ML-r2SCAN predicts that amorphous W₀.₆₄Zr₀.₃₆O₂.₆₄ (remark: a learned potential made the glass) has a static dielectric constant of 12.6.
ML-r2SCAN gives amorphous Si₀.₉₅Mg₀.₀₅OxNy (N/(N+O) = 0.49) (remark: a learned potential made the glass) a static dielectric constant of 6.46.
ML-r2SCAN gives amorphous Ge₄₃S₄₈Sn₉ (remark: a learned potential made the glass) a static dielectric constant of 22.8.
ML-r2SCAN gives amorphous Ge94Ti6 oxide (remark: a learned potential made the glass) a static dielectric constant of 5.87.
ML-r2SCAN gives amorphous Hf₀.₅₉Al₀.₂₂Zr₀.₁₉O₁.₈₉ (remark: a learned potential made the glass) a static dielectric constant of 18.0.
ML-r2SCAN predicts that amorphous Te₀.₄₆Ba₀.₄₄Ti₀.₁O₁.₅₆ (remark: a learned potential made the glass) has a static dielectric constant of 13.9.
ML-r2SCAN gives amorphous In₀.₅Ge₀.₅O₁.₇₅ (remark: a learned potential made the glass) a static dielectric constant of 12.0.
ML-r2SCAN gives amorphous B₀.₈₄Y₀.₁₆O₁.₅ (remark: a learned potential made the glass) a static dielectric constant of 6.11.
ML-r2SCAN gives amorphous Mg52Si42Ca6 oxynitride with 24% N (remark: a learned potential made the glass) a static dielectric constant of 9.0.
ML-r2SCAN predicts that amorphous Hf₀.₇₇Al₀.₂₁Zr₀.₀₂OxNy (N/(N+O) = 0.16) (remark: a learned potential made the glass) has a static dielectric constant of 19.0.
ML-r2SCAN predicts that amorphous Hf58Al22Zr16B4 oxide (remark: a learned potential made the glass) has a static dielectric constant of 17.3.
ML-r2SCAN gives amorphous Zr₀.₈₃Ti₀.₁₇O₂ (remark: a learned potential made the glass) a static dielectric constant of 24.7.